Li$_{2}$CuP in P6$_{3}$/mmc, (0001) facet
functional: ML-DFT-r2SCAN
work function Φ: 1.66 eV